Estimates for ideal, clean interfaces

At the estimated r2SCAN+rVV10 level, cubic Cs₂GeF₆(111) deposited on cubic SrN₂O₆(111) shows a work of separation per unit area of 0.18 J m-2.
According to estimated r2SCAN+rVV10, Im-3m Mo(100) on P-421m BaTe3(100) (remark: this method failed a lab check: work of separation) has a work of separation per unit area of 2.92 J m-2.
According to estimated r2SCAN+rVV10, cubic ZrO₂(110) deposited on tetragonal LaOF(100) has a work of separation per unit area of 1.39 J m-2.
At the estimated r2SCAN+rVV10 level, Fd-3m LuRh2(110) on Fm-3m ZrB12(110) shows a work of separation per unit area of 4.98 J m-2.
According to estimated r2SCAN+rVV10, L12 Ni₃Si(111) deposited on hexagonal Co(0001) has a work of separation per unit area of 4.84 J m-2.
At the estimated r2SCAN+rVV10 level, tetragonal MnIr(112) deposited on hexagonal Hf₅Ge₃(101̄0) shows a work of separation per unit area of 4.45 J m-2.
At the estimated r2SCAN+rVV10 level, cubic TlBr(110) deposited on tetragonal AlGaAs₂(100) [zincblende (110)] shows a work of separation per unit area of 0.8 J m-2.
At the estimated r2SCAN+rVV10 level, tetragonal FePd(001) deposited on tetragonal Cu₂HgGeS₄(001) (remark: this method failed a lab check: work of separation) shows a work of separation per unit area of 2.54 J m-2.